According to ML-r²SCAN with spin–orbit coupling, Ca2 Ga2 Ge2 O9 [No. 60] has a spin-splitting parameter α of the conduction band of 0.000 eV Å.